* monoclinic VMn5Si2 (space group C2, #5): ML-r2SCAN meta-GGA rigidity modulus 90 GPa
* cubic CaGdCo4 (space group F-43m, #216): ML-r2SCAN meta-GGA rigidity modulus 24.0 GPa
* tetragonal Pd6AgAs (space group P4/mmm, #123): ML-r2SCAN meta-GGA rigidity modulus 34.2 GPa
* rhombohedral Cu6Ge (space group R-3, #148): ML-r2SCAN meta-GGA rigidity modulus 47.9 GPa
* cubic MgMoGe6 (space group Fm-3m, #225): ML-r2SCAN meta-GGA rigidity modulus 35.8 GPa
* monoclinic KMgZrF7 (space group P2_1/c, #14): ML-r2SCAN meta-GGA rigidity modulus 26.6 GPa
* triclinic Ce4B3N4 (space group P-1, #2): ML-r2SCAN meta-GGA rigidity modulus 75 GPa
* triclinic CuSiO (space group P1, #1): ML-r2SCAN meta-GGA rigidity modulus 35.3 GPa